Estimated by a model fitted to DFT

Compound; Space group; System; Functional; Result
HfO2; P21/c; Co migration by the interstitial mechanism, monoclinic, charge +1; ML-predicted r²SCAN; migration barrier 2.97 eV
4H-SiC; -; complex formed by oxygen on the carbon site and rhenium on the carbon site (O_{C}–Re_{C}); estimated HSE06; E_b for E_F at the VBM (energy cost of separating the pair) -1.97 eV